Neural-network predictions for possibly hypothetical materials (not calculations)

We ran ML-r2SCAN+rVV10 on In18BH8S28N7 in Pmm2 and found that its hole density of states mass is 3.37 m_e.
When a H interstitial defect (H(i)) in calcium tetrafluoroborate in C2/c (at the chemical potential limit most favorable to the defect) is calculated with ML-r2SCAN with HSE06 band edges (remark: further charges may be stable), the formation energy with Fermi level at valence band top (charge -1) is 9.08 eV.
When Ag2BaCl6Fr2 in C2/m is calculated with ML-r2SCAN+rVV10 shifted to the HSE06 gap, the refractive index at 589 nm (along c) is 1.74.
We ran ML-r2SCAN+U on Sr3Mn2O7 in Cmc21 (at 300 K) and found that its lattice thermal conductivity (c) is 3.9 W/(m K).
We ran ML-r2SCAN+U shifted to the HSE06 gap on Bi2MnO6Ta in I4/mmm and found that its refractive index at 589 nm (along c) is 2.60.
We ran ML-r2SCAN+U on CaO5SiV in P21/c and found that its magnetisation is 0.011 T.
When a substitutional Fe impurity at the Ta site (Fe(Ta)) in calcium metatantalate in P42/mnm (at the chemical potential limit most favorable to the defect) is calculated with ML-r2SCAN with HSE06 band edges (remark: further charges may be stable), the formation energy with Fermi level at valence band top (charge -1) is 3.60 eV.
We ran ML-r2SCAN+rVV10 on P63/mmc Os(0001) on Cmm2 V2MoO8(010) and found that its shortest distance across is 2.01 Å.